# Machine-learning estimates for known or invented materials (not simulated directly)

At the ML-r2SCAN level, rhombohedral Zr<sub>2</sub>GeC in R3m, no. 160 shows a permittivity at 633 nm (ε1) of 4.
According to ML-r²SCAN+rVV10, a W(110)/TaSi<sub>2</sub>(11−21) stack (remark: this method failed a lab check) has a contact angle of 77 degrees.
At the ML-r²SCAN+rVV10 level, orthorhombic FrCu<sub>2</sub>I<sub>3</sub> in Cmcm, no. 63 shows a predicted least direct gap slope with log volume of -1.7 eV.
According to ML-r2SCAN, orthorhombic MgAl<sub>14</sub>Co<sub>6</sub>Ir<sub>2</sub> in Pmma, no. 51 has a rms Fermi velocity of 4.2 ×10⁵ m/s.